TiBi4 (Ibam)
functional: ML-PBEsol with spin–orbit coupling
electron-phonon resistivity at 300 K: 92 μΩ cm

SrAl$_{7}$ (R$\bar{3}$m, #166)
functional: ML-DFT-r2SCAN
electron-phonon resistivity at 300 K: 14.4 μΩ cm